Estimates for ideal, clean interfaces

formula  functional  remark  work of separation [J/m2]
CrB4(101)/HgF2(100) junction  ML-predicted r²SCAN+rVV10  this method failed a lab check: work of separation  3.38